{"formula": "Ti5In", "sg": "C2/m", "xc": "ML-r²SCAN", "volume [Å³ per atom]": 18.0}
{"formula": "GeCdMnCl6", "sg": "P-31c", "xc": "ML-r2SCAN+U+rVV10", "volume [Å³ per atom]": 23.8}
{"formula": "K3BiS3", "sg": "P2_13", "xc": "ML-r2SCAN+rVV10", "volume [Å³ per atom]": 29.8}
{"formula": "Mg6Ti2ZnGeN8", "sg": "P-1", "xc": "ML-r²SCAN", "volume [Å³ per atom]": 10.6}
{"formula": "Ag5CrP6", "sg": "C2/m", "xc": "ML-r2SCAN+rVV10", "volume [Å³ per atom]": 17.3}
{"formula": "Li3TaS4", "sg": "P42", "xc": "ML-r2SCAN+rVV10", "volume [Å³ per atom]": 19.5}
{"formula": "CaLu2NiFe", "sg": "P4/mmm", "xc": "ML-r²SCAN", "volume [Å³ per atom]": 22.7}
{"formula": "Na9Tl3ZnCo7Mo6O32", "sg": "Cm", "xc": "ML-r2SCAN+U", "volume [Å³ per atom]": 12.9}
{"formula": "Tm2ZrCo2TeAu", "sg": "P-4m2", "xc": "ML-r²SCAN", "volume [Å³ per atom]": 19.6}
{"formula": "Ni4OF6", "sg": "P212121", "xc": "ML-r²SCAN", "volume [Å³ per atom]": 10.7}
{"formula": "Ta8V7MoO32", "sg": "C2", "xc": "ML-r²SCAN", "volume [Å³ per atom]": 10.9}
{"formula": "GdHoAl2Pd2", "sg": "P-62m", "xc": "ML-r²SCAN", "volume [Å³ per atom]": 20.1}